These calculated values have been blurred a little, so none is exact

## polar orthorhombic HfO2, F on O's site next to Sc on Hf's site
approximate HSE06 results
+1/0 charge-state transition energy above the VBM: 0.44 eV

## 3C-SiC, Br on interstitial sites [+1]
approximate HSE06 results
remark: r2SCAN's barrier changed by -0.31 eV from the smaller supercell to the larger, so it may not be converged in the cell's size; In r2SCAN a form with the displaced host atom further from the guest, or the host further rearranged, lies up to 0.4 eV below the lowest compact form
energy barrier for diffusion (excluding formation) (in all three dimensions): 1.18 eV

## wurtzite GaN, Fe substituting for Ga paired with the Ca-on-Ga substitution at nearest-neighbour distance
approximate HSE06 results
binding energy (positive if they attract) (between neutral defects): 0.11 eV

## α-Al2O3, Ca on Al's site next to Ca on Al's site
approximate HSE06 results
transition level above valence band (-1/-2): 1.66 eV